ML estimates for known or invented materials.

Compound & Space group & Case & Method & Adsorption energy of H by BEEF-vdW [eV] \\
\hline
Sc4SeS4 & I4/m & (130) surface & ML-BEEF-vdW, on RPBE's structures & 0.4 \\